Approximate values from a learned model for known or invented materials (not simulated directly).

ML-r²SCAN gives tetragonal cerium thorium carbide CeTh$_3$C$_4$ (No. 123) a bulk modulus B$_0$ of 134 GPa. ML-r²SCAN predicts that cubic Ti$_3$Mo intermetallic (No. 225) has a plasma energy ħω_p of 5.6 eV.